Predictions of a model fitted to DFT for known or invented materials (not first-principles results):

ML-r²SCAN+U predicts that Fe2LuO2(AlO3) (space group No. 55) has a hole effective mass along [001] of 10.3 m_e. ML-r2SCAN gives KNaThF6 (space group P-3) a hole effective mass along [001] of 11.4 m_e. ML-r2SCAN predicts that Sr2SmNi2GaO7 (space group Ima2) has a hole effective mass along [001] of 0.82 m_e. ML-r2SCAN predicts that NaSiPdC3 (space group No. 82) has a hole effective mass along [001] of 0.79 m_e. ML-r2SCAN predicts that RbGaH3 (space group No. 189) has a hole effective mass along [001] of 0.83 m_e. ML-r2SCAN predicts that Ba5TaN5 (space group No. 2) has a hole effective mass along [001] of 3.1 m_e. ML-r2SCAN predicts that CsRhOS (space group No. 160) has a hole effective mass along [001] of 5.7 m_e. ML-r²SCAN+rVV10 gives C18H8S6 (space group No. 92) a hole effective mass along [001] of 8.1 m_e. ML-r²SCAN+rVV10 gives K4Rb8Cu3As2P4 (space group No. 2) a hole effective mass along [001] of 4.5 m_e. ML-r²SCAN+rVV10 gives Bi2AlTe2ICl4 (space group No. 15) a hole effective mass along [001] of 0.81 m_e. ML-r²SCAN+rVV10 predicts that La3BeAlTe7 (space group No. 173) has a hole effective mass along [001] of 0.55 m_e. ML-r²SCAN+rVV10 gives Si9H20Cl5N (space group I-4) a hole effective mass along [001] of 5.8 m_e. ML-r2SCAN predicts that Na3Cu3N2 (space group R-3m) has a hole effective mass along [001] of 2.07 m_e. ML-r²SCAN+rVV10 gives K3Y3ZrS8 (space group No. 166) a hole effective mass along [001] of 9.2 m_e. ML-r2SCAN gives LaGe3N5 (space group No. 19) a hole effective mass along [001] of 4.4 m_e. ML-r2SCAN gives Ca2ZnF6 (space group Cmce) a hole effective mass along [001] of 7.1 m_e. ML-r2SCAN gives RbIr2Te3 (space group No. 166) a hole effective mass along [001] of 1.43 m_e. ML-r²SCAN+rVV10 gives KHoSe2 (space group No. 166) a hole effective mass along [001] of 3.5 m_e. ML-r²SCAN+rVV10 gives chalcopyrite MgSnSb2 a hole effective mass along [001] of 0.288 m_e. ML-r²SCAN+rVV10 predicts that PuBr2Cl2 (space group No. 65) has a hole effective mass along [001] of 1.81 m_e. ML-r²SCAN+rVV10 predicts that Li2Hf2ZrCu4Cl18 (space group No. 1) has a hole effective mass along [001] of 11.9 m_e. ML-r2SCAN predicts that NaBa3SbO6 (space group No. 167) has a hole effective mass along [001] of 3.4 m_e. ML-r²SCAN+rVV10 predicts that C3H9KCl3P (space group No. 11) has a hole effective mass along [001] of 6.9 m_e. ML-r²SCAN+rVV10 predicts that K2HgGeS4 (space group No. 121) has a hole effective mass along [001] of 1.63 m_e.